Estimated by a model fitted to DFT

| crystal | method | remark | work of separation [J/m2] |
|---|---|---|---|
| C2/m CuAl(001) on P4/nmm ThOSe(001) | estimated r2SCAN+rVV10 | this method failed a lab check: work of separation | 0.95 |
| cubic CdSe (110) grown on RbLuSe2 (0001) | estimated r2SCAN+rVV10 | - | 0.26 |
| CaS (100) grown on KCl (100) | estimated r2SCAN+rVV10 | - | 0.26 |
| Fm-3m PbSe(110) on P213 FeSi(110) | estimated r2SCAN+rVV10 | - | 1.62 |
| FeNi3 (111) grown on ZnTe (111)B | estimated r2SCAN+rVV10 | this method failed a lab check: work of separation | 1.74 |
| Nb2C (01−11) with a Ru (0001) overlayer | estimated r2SCAN+rVV10 | this method has passed no lab check, and failed one on pairs that react | 4.81 |
| Cr5B3 (101) grown on Hf5Si3 (10-10) | estimated r2SCAN+rVV10 | - | 4.87 |
| RuO2 (101) grown on Ta2AlC (0001) | estimated r2SCAN+rVV10 | - | 5.32 |
| YAg (111) grown on FeGa3 (111) | estimated r2SCAN+rVV10 | this method failed a lab check: work of separation | 2.69 |
| ZnIn2Te4 (100) grown on AlSb (100) | estimated r2SCAN+rVV10 | - | 1.05 |
| Mo2GaC (10-10) grown on LaRh (010) | estimated r2SCAN+rVV10 | - | 1.82 |
| Fm-3m TiC(100) on I4/m Ba2CaWO6(001) | estimated r2SCAN+rVV10 | this method failed a lab check: work of separation | 1.99 |